According to ML-r²SCAN, Ag1 Cu6 In4 La2 Ru1 [I4/mmm] has an imaginary part of the interband dielectric function at 3 eV of 10.2.

At the ML-r²SCAN level, intermetallic CaHf2Pd9 [P4/mmm] shows an imaginary part of the interband dielectric function at 3 eV of 20.0.

At the ML-r²SCAN+rVV10 level, InRh3Se8 (indium rhodium selenide) [C2/m] shows an imaginary part of the interband dielectric function at 3 eV of 13.4.

According to ML-r²SCAN, Mg3Cu8Si (magnesium copper silicide) [P3m1] has an imaginary part of the interband dielectric function at 3 eV of 9.9.

At the ML-r²SCAN level, intermetallic VInCoIr [Pmmm] shows an imaginary part of the interband dielectric function at 3 eV of 21.8.

According to ML-r²SCAN, intermetallic Cu3Ni10W3 [P4mm] has an imaginary part of the interband dielectric function at 3 eV of 18.0.

According to ML-r²SCAN+rVV10, intermetallic YCoNi2 [P4/nmm] has an imaginary part of the interband dielectric function at 3 eV of 13.4.

According to ML-r²SCAN, ordered Mg2.5Zn0.5Sn4 [I-4] has an imaginary part of the interband dielectric function at 3 eV of 13.5.